Estimates for ideal, clean interfaces

We ran estimated r2SCAN+rVV10 on Mo(110) deposited on O-terminated delafossite-type PtCoO2(0001) (remark: this method has passed no lab check, and failed one on pairs that react) and found that its ideal work of separation is 4.33 J m⁻². When TiN(001) deposited on zircon-type YVO4(100) is calculated with estimated r2SCAN+rVV10 (remark: this method failed a lab check: a work of adhesion's change between two substrates), the ideal work of separation is 1.16 J m⁻². We ran estimated r2SCAN+rVV10 on Fd-3m Ti2C(100) on C2/c Li3TaO4(001) (remark: this method failed a lab check: work of separation) and found that its ideal work of separation is 2.9 J m⁻². When Cu(100) [Fm-3m] on a BaZnO2(10-10) [P3121] substrate is calculated with estimated r2SCAN+rVV10 (remark: this method failed a lab check: work of separation), the ideal work of separation is 1.4 J m⁻². We ran estimated r2SCAN+rVV10 on ZrH2(112) [I4/mmm] on a TbTe(100) [Fm-3m] substrate and found that its ideal work of separation is 1.31 J m⁻². We ran estimated r2SCAN+rVV10 on TiRu(111) [Pm-3m] on a Li2Se(111) [Fm-3m] substrate (remark: this method failed a lab check: work of separation) and found that its ideal work of separation is 1.85 J m⁻². We ran estimated r2SCAN+rVV10 on TaNi3(001) [Pmmn] on a ScS(100) [Fm-3m] substrate and found that its ideal work of separation is 2.2 J m⁻². When Ar(100) [Fm-3m] on a Sm2O2S(0001) [P-3m1] substrate is calculated with estimated r2SCAN+rVV10, the ideal work of separation is 0.15 J m⁻². When BN(0001) [P63/mmc] on a RuP2(001) [Pnnm] substrate is calculated with estimated r2SCAN+rVV10, the ideal work of separation is 0.46 J m⁻². When Cmcm ZrTe5(010) on R-3m KErS2(0001) is calculated with estimated r2SCAN+rVV10 (remark: this method failed a lab check: work of separation), the ideal work of separation is 0.31 J m⁻². We ran estimated r2SCAN+rVV10 on Pnma ZrPtGe(100) on I41/a BaWO4(001) (remark: this method failed a lab check: work of separation) and found that its ideal work of separation is 1.65 J m⁻². When AuZn(111) [Pm-3m] on an AlSb(111)A [F-43m] substrate is calculated with estimated r2SCAN+rVV10 (remark: this method failed a lab check: work of separation), the ideal work of separation is 1.66 J m⁻². We ran estimated r2SCAN+rVV10 on Fe(110) on Ta2C(01−12) (anti-CdI2 structure) (remark: this method has passed no lab check, and failed one on pairs that react) and found that its ideal work of separation is 4.23 J m⁻². We ran estimated r2SCAN+rVV10 on Ag(110) [Fm-3m] on a TiIr3(110) [Pm-3m] substrate and found that its ideal work of separation is 2.88 J m⁻². When Cr(110) [Im-3m] on a HfO2(100) [Pca21] substrate is calculated with estimated r2SCAN+rVV10 (remark: this method failed a lab check: work of separation), the ideal work of separation is 2.08 J m⁻². We ran estimated r2SCAN+rVV10 on GeTe(100) [Fm-3m] on a RbHoS2(0001) [R-3m] substrate and found that its ideal work of separation is 0.24 J m⁻². When MoO2(001) [P42/mnm] on a Nb(100) [Im-3m] substrate is calculated with estimated r2SCAN+rVV10, the ideal work of separation is 3.3 J m⁻². We ran estimated r2SCAN+rVV10 on P4/mbm Hf3Si2(111) on P-3m1 La2O2S(01-11) (remark: this method failed a lab check: work of separation) and found that its ideal work of separation is 1.63 J m⁻². We ran estimated r2SCAN+rVV10 on BaTiO3(100) [Amm2] on a Co3O4(100) [Fd-3m] substrate and found that its ideal work of separation is 2.38 J m⁻². We ran estimated r2SCAN+rVV10 on AuSn(0001) [P63/mmc] on a GaSb(111)A [F-43m] substrate (remark: this method failed a lab check: work of separation) and found that its ideal work of separation is 1.41 J m⁻². When NaAlF4(010) [Cmcm] on a Rh2O3(010) [Pbcn] substrate is calculated with estimated r2SCAN+rVV10, the ideal work of separation is 0.45 J m⁻². When ScTe(10-10) [P63/mmc] on a BaAl2Te4(100) [P4/nbm] substrate is calculated with estimated r2SCAN+rVV10 (remark: this method failed a lab check: work of separation), the ideal work of separation is 0.4 J m⁻². When P63/mmc Ti3Al(10-10) on Pm-3m AuZn(110) is calculated with estimated r2SCAN+rVV10, the ideal work of separation is 3.34 J m⁻². We ran estimated r2SCAN+rVV10 on YSi(111) [Cmcm] on a ThSe2(100) [Pnma] substrate (remark: this method failed a lab check: work of separation) and found that its ideal work of separation is 0.98 J m⁻².